# Properties predicted by machine learning for known or invented materials (not first-principles results)

Calculations on Co7Ga7TlHf28Ce3 (space group P4/nbm) with ML-DFT (r2SCAN) yield an imaginary part of the interband dielectric function at 0.75 eV of 49.